Surrogate-model predictions for known or invented materials (not first-principles results)

We ran ML-r²SCAN on Pu4EuSc3O12 [Im-3] and found that its plasma energy in r2SCAN is 0.34 eV.
When C8H10CoN4O6S2 [P-1] is calculated with ML-r²SCAN+rVV10, the formation energy is -0.45 eV per atom.
When Si3O3N2 [Cc] is calculated with ML-HSE06, on the structure from r²SCAN, the electronic permittivity in HSE06 is 2.77.
When Co2MgK3F9 [P4/mmm] is calculated with ML-r²SCAN+U, the estimated band gap is 3.93 eV.
When a film of Al on ZnO(000-1) is calculated with ML-r²SCAN with HSE06 band edges (remark: this method failed a lab check), the electron barrier is -0.35 eV.
When a N atom occupying an O lattice site (NO) in WTa6La8SiO32 [P1] is calculated with ML-HSE (remark: further charges may be stable), the transition level above valence band (0/-1) is 1.61 eV.
We ran ML-r²SCAN+rVV10 with HSE06 band edges on single-layer GaS on a Pt(111) electrode (remark: this method failed a lab check) and found that its electron barrier is 1.12 eV.
We ran ML-r²SCAN on a neutral Al monovacancy (VAl) in Pt2AlMg [P4/mmm] (Al-rich) and found that its formation energy is 2.05 eV.
We ran an ML model of a dielectric-dependent hybrid with spin–orbit coupling on the interface of AgNb0.5Ta0.5O3 with BaTiO3 on a (001) SrTiO3 substrate (remark: this method failed a lab check) and found that its electron barrier from the first layer into the second is 0.14 eV.
When amorphous Si64Ti28La8 oxide is calculated with ML-r²SCAN+rVV10 (remark: a learned potential made the glass), the formation energy is -3.12 eV/atom.
When AuPd15Ti4 [P4/mmm] is calculated with ML-r²SCAN, the estimated band gap is 0.00 eV.
We ran ML-r²SCAN on Sc4Ti5H4C6 [P-3m1] and found that its formation energy is -0.81 eV per atom.